To the reader: each result here is what a machine-learned model estimates the named functional would give, not a calculation or measurement. Some random noise has been added.

If you need the full dissociation energy (cost of separating the cluster into a vacancy and individual dopants, all neutral) for a single Zn2As2V defect in Si, ML-HSE06 gives 7.0 eV.
The predicted neutral binding energy (referenced to the two isolated neutral defects, positive if pairing is favoured) for the Mn-on-Si substitution adjacent to a single S interstitial in SiGe, using ML-HSE06, is 1.71 eV.
Density functional theory with ML-r2SCAN+rVV10 puts the relaxed work of separation (cost per unit area of detaching the film, with the impurity on the more favourable face) for W(110) bonded to Si-ended CoSi(111) (FeSi structure) with C impurities at 1.3e15 cm⁻² in between (remark: this method has passed no lab check, and failed one on pairs that react) at about 2.7 J/m².
In ML-HSE06, the neutral-pair binding energy (positive when the pair is more stable than its separate neutral parts) associated with H on the C sublattice paired with a single Fe atom replacing C at nearest-neighbour distance in diamond is 4.4 eV.
This section concerns the first-neighbour pair formed by Na at a site normally held by Si and one Sc atom in an interstitial position in Si, whose binding energy (drop in energy from two distant neutral defects to one neutral pair) in ML-HSE06 is 3.07 eV.
